crystal & symmetry & functional & net spin moment [Bohr magnetons per atom] \\
\hline
Y7As3S6 & P-31m & ML-DFT (r2SCAN) & 0.000 \\